These calculated values have been blurred a little, so none is exact

Q: What does approximate HSE give for a P$_{\mathrm{C}}$-O$_{\mathrm{i}}$ pair in 4H-carborundum (remark: P_C–O_i(+1) is lower with its parts further apart; at or just beyond a band edge in HSE06)?
A: The ε(3+/+) − E$_{v}$ is 0.6 eV.

Q: What does approximate HSE give for Ga on Al's site next to a vacancy of Al in theta-Al2O3 in C2/m (remark: Ga_Al–v_Al(-3) may not be converged)?
A: The ε(2−/3−) − E$_{v}$ is 2.32 eV.

Task: estimate the approximate HSE result for a Sn$_{\mathrm{Si}}$-V$_{\mathrm{O}}$ pair in α-quartz silicon(IV) oxide (remark: Sn_Si–v_O(+2) may not be converged).
Answer: ε(2+/0) − E$_{v}$ 1.53 eV

Q: What does approximate HSE give for Mg on Hf's site next to Si on Hf's site in HfO2 in Pca21?
A: The ε(2−/3−) − E$_{v}$ is 5.35 eV.

Q: What does approximate HSE give for a Li$_{\mathrm{Ga}}$-F$_{\mathrm{i}}$ pair in GaN (gallium mononitride) (remark: Li_Ga–F_i(0) can rearrange into a lower defect; Li_Ga–F_i can rearrange into a lower defect)?
A: The ε(0/−) − E$_{v}$ is 1.23 eV.

Q: What does approximate HSE give for a Zr$_{\mathrm{Al}}$-V$_{\mathrm{Al}}$ pair in AlN (aluminium nitride)?
A: The ε(−/2−) − E$_{v}$ is 2.92 eV.